Approximate values from a learned model for materials that may not exist (not calculations).

Calculations on amorphous Ge0.2Si0.29Te0.51 with ML-r2SCAN with HSE06's shift (remark: a learned potential made the glass; this method failed a lab check) yield a predicted Tauc-plot optical bandgap of 0.84 eV.
Calculations on crystalline WLaC2 on amorphous ZrO2 with ML-r2SCAN meta-GGA (remark: a learned potential made the glass) yield a W_sep (unrelaxed) of 2.77 J/m².